Machine-learning estimates, not calculations

When the Cl–Mn complex (Cl_i–Mn_i) in Si (silicon) is calculated with ML-estimated hybrid DFT (HSE06), the binding energy (positive if they attract) (between neutral defects) is 1.31 eV.

We ran estimated hybrid DFT (HSE06) on diffusion of interstitial K in cubic BN (boron nitride) (space group F-43m) (zinc-blende, charge state +1) and found that its migration barrier is 1.76 eV.

We ran estimated hybrid DFT (HSE06) on the F–Ni complex (F_i–Ni_i) in AlAs (aluminum arsenide) and found that its binding energy (positive if they attract) (Fermi level at mid-gap) is 0.29 eV.

When the C–Li complex (C_Al–Li_Al) in sapphire (aluminium oxide) is calculated with estimated hybrid DFT (HSE06), the binding energy (positive if they attract) (C_Al(-3) + Li_Al(-2) + 2 e⁻ → C_Al–Li_Al(-7)) is -1.24 eV.

When the Re–O complex (Re_Hf–O_i) in monoclinic hafnium dioxide is calculated with estimated hybrid DFT (HSE06) (remark: shallow levels aren't counted), the transition level above valence band (+3/+1) is 1.52 eV.

When the vacancy–Fe complex (v_O–Fe_i) in rutile stannic oxide (space group P4_2/mnm) is calculated with ML-predicted hybrid DFT (HSE06), the binding energy (positive if they attract) (v_O(0) + Fe_i(+1) → v_O–Fe_i(+1)) is 0.94 eV.

When C on Al's site next to Sn on Al's site in wurtzite AlN (space group P63mc) is calculated with ML-hybrid DFT (HSE06) (remark: shallow levels aren't counted), the transition level above valence band (-3/-4) is 5.23 eV.

We ran estimated DFT (r2SCAN) on the N–vacancy pair moving on the Si sublattice in cubic SiC (silicon carbide) (space group F-43m) (3C, charge state 0) and found that its migration barrier is 6.18 eV.

When the Ga–S complex (Ga_O–S_O) in MgO (magnesia) is calculated with ML-hybrid DFT (HSE06), the binding energy (positive if they attract) (Fermi level at the conduction band's bottom) is 0.52 eV.

We ran ML-predicted hybrid DFT (HSE06) on the La–vacancy complex (La_W–v_W) in 2H-tungsten diselenide and found that its binding energy (positive if they attract) (La_W(-1) + v_W(0) → La_W–v_W(-1)) is 1.98 eV.

When the Re–Ta complex (Re_Mo–Ta_Mo) in 2H-molybdenum(IV) sulfide (space group P6_3/mmc) is calculated with ML-estimated hybrid DFT (HSE06), the binding energy (positive if they attract) (Re_Mo(0) + Ta_Mo(-1) → Re_Mo–Ta_Mo(-1)) is -0.06 eV.

When N on Ge's site next to Te on Ge's site in diamond-cubic Ge (space group Fd-3m) is calculated with estimated hybrid DFT (HSE06), the binding energy (positive if they attract) (Fermi level at the conduction band's bottom) is 1.77 eV.